Within ML-r2SCAN with HSE06 band edges, the ZrGa/gallium phosphide (100) interface (remark: this method failed a lab check) is found to have an electron barrier of 1.06 eV. Ir3Bi2Ti (Cmmm) was studied in ML-r2SCAN, where its predicted band gap equals 0.00 eV. MnH18C22SeN2O4 (Cmcm) was studied in ML-r2SCAN+rVV10, where its hole mass equals 10.5 m_e. the zircon-type yttrium orthovanadate (100)/tetragonal SrAu2O4 (112) heterojunction was studied in ML-r2SCAN+rVV10 with HSE06 band edges, where its valence offset (film less substrate) equals -1.43 eV. The (100) surface of Cu9Al27As17CSe18 (Pmm2) was studied in ML-r2SCAN, where its surface energy equals 0.76 J/m2. the gallium indium chromium fluoride GaInCrF6 (C2, no. 5) was studied in ML-r2SCAN+U and HSE06, where its static dielectric constant equals 11.1. the yttrium dihydride/H-terminated diamond (110) interface was studied in ML-r2SCAN with HSE06 band edges (remark: this method failed a lab check), where its electron barrier equals 4.35 eV. non-crystalline Sb52Si17Se17As14 was studied in ML-r2SCAN (remark: a learned potential made the glass), where its static dielectric constant equals 26.2.